# A fitted model's guesses for possibly hypothetical materials

melt-quenched amorphous (SiO2)0.701(B2O3)0.162(Al2O3)0.136
functional: ML-DFT (r2SCAN)
remark: a learned potential made the glass
dielectric constant κ (static): 4.2

monoclinic Ca3(AsO4)2 (space group P2_1/c)
functional: ML-DFT (r2SCAN)
hole mass: 10 m₀

amorphous Si68Ca11Na11La10 oxide
functional: ML-r²SCAN+rVV10
remark: a learned potential made the glass
Young's modulus: 64 GPa

trigonal Zn3SnS2F6 (space group P-3m1)
functional: ML-hybrid DFT (HSE06)
estimated band gap E_g: 4.7 eV

orthorhombic Fe8Ge2Pd6Pt3 (space group Amm2)
functional: ML-DFT (r2SCAN)
bulk modulus: 180 GPa

Ba0.5Pb0.5HfO3/KTaO3 on PbHfO3(001)
functional: an ML model of a dielectric-dependent hybrid+SOC
remark: this method failed a lab check
ΔE_c (second layer relative to the first layer): -1.2 eV

amorphous Ni82N18 at 3.311 g/cm³
functional: ML-r²SCAN+rVV10
remark: a learned potential made the glass
formation energy relative to the pure elements: 0.4 eV/atom

melt-quenched amorphous As35Te9Se34S22 (at.%)
functional: ML-hybrid DFT (HSE06)
remark: a learned potential made the glass
estimated energy gap excluding band tails: 2.1 eV

melt-quenched amorphous Ge29Si12Te59 (at.%)
functional: ML-r²SCAN+rVV10
remark: a learned potential made the glass
Young's modulus: 22 GPa

rhombohedral Nb2NS2 (space group R-3m)
functional: ML-DFT (r2SCAN)
modulus of rigidity (G): 32 GPa

LaAlxSc1−xO3 (x = 0.25)/CaSnO3 heterojunction on La0.5Bi0.5ScO3(001)
functional: an ML model of a dielectric-dependent hybrid+SOC
remark: this method failed a lab check
ΔE_v (first layer relative to the second layer): 0.8 eV

triclinic AlGa7AsN7 (space group P-1)
functional: ML-hybrid DFT (HSE06)
high-frequency dielectric constant: 5.8

triclinic Be2Mo2C3N (space group P-1)
functional: ML-r²SCAN+rVV10
modulus of rigidity (G): 201 GPa

a-Ta–Y–La–Si–O (15.8 at.% Ta, 6.9 at.% Y, 6.2 at.% La, 3.9 at.% Si and 67.1 at.% O)
functional: ML-DFT (r2SCAN)
remark: a learned potential made the glass
energy of formation (E_form): -3.3 eV/atom

Mn2Ga2Fe6Ge7Ir4 (space group P-6m2), (10-10) surface
functional: ML-DFT (r2SCAN)
specific surface energy: 1.4 J m-2

Eu2Ca2As3 (space group P-6m2)
functional: ML-r²SCAN+rVV10
ω_p: 0.6 eV

Zn3BeSe4 (space group I-42m), (102) surface
functional: ML-r²SCAN+rVV10
E_vac − E_VBM: 6.1 eV

rhombohedral Li20Nd3Y2As5O30 (space group R3m)
functional: ML-hybrid DFT (HSE06)
remark: 4f levels left out
estimated band gap E_g: 4.9 eV

tetragonal ZrAgSiAs (space group P4/nmm)
functional: ML-DFT (PBEsol)
estimated band gap E_g: 0.0 eV

monoclinic LaNa2O4 (space group C2/c)
functional: ML-r²SCAN and HSE06
high-frequency dielectric constant: 3.0

InxGa1−xAs (x = 0.125)/Al0.625Ga0.375As0.625Sb0.375 heterojunction on GaAs(001)
functional: ML-HSE06+SOC
remark: this method failed a lab check
ΔE_v (first layer relative to the second layer): -0.2 eV

trigonal Sc5TiB6Mo4CN4 (space group P3m1)
functional: ML-DFT (r2SCAN)
estimated band gap E_g: 0.0 eV

monoclinic Cs2H2Te (space group C2/c), temp. 300 K
functional: ML-DFT (r2SCAN)
lattice thermal conductivity κ_l in the absence of isotopic disorder: 0.7 W/m-K

amorphous Ge19Si8Te59Se14
functional: an ML model of a learned potential
volumetric mass density: 4.8 g/cc